All values below are estimates from a machine-learned model of what the named method would give, not calculations or measurements. Some random noise has been added.

The value we adopt for the ML-HSE06 binding energy (cost of moving the two defects far apart, all species neutral) of the nearest-neighbour configuration of Al at an interstitial site and Pd on the Si sublattice in SiGe, ordered as zinc blende (the real alloy is random) is 2.54 eV.
Note on a single W interstitial as a nearest neighbour of Sr on the Ge sublattice in Ge (Fd-3m): pair binding energy (neutral charge states, negative if unbound) with ML-HSE06 is 2.5 eV.
We consider SiGe, ordered as zinc blende (the real alloy is random) containing substitutional Bi on the Si site and substitutional Pd on the Ge site as nearest neighbours (remark: all defects neutral), for which the ML-HSE06 defect-pair binding energy is about 1.1 eV.
Within ML-HSE06, the binding energy (drop in energy from two distant neutral defects to one neutral pair) for a defect pair in SiGe (F-43m) with Be occupying one Ge site next to Ca occupying one Ge site comes to 1.2 eV.
